Rough figures, taken from calculations and perturbed at random

wurtzite GaN (space group P63mc), Ca on Ga's site next to P on N's site | approximate HSE06 (remark: Ca_Ga–P_N can rearrange into a lower defect) | transition level above valence band (+1/0) 1.16 eV
m-ZrO2, 1NN complex of an interstitial H atom with a single C atom replacing O | approximate HSE06 | +3/+1 ionization level above the VBM 2.93 eV
silicon, nearest-neighbour configuration of Al at a site normally held by Si and interstitial Fe | approximate HSE06 | E(+1/0) − E_VBM 0.42 eV
polar orthorhombic HfO2, first-neighbour pair formed by one C atom in place of a host O atom and substitutional Ti on the Hf site | approximate HSE06 | -2/-3 charge-state transition energy above the VBM 4.85 eV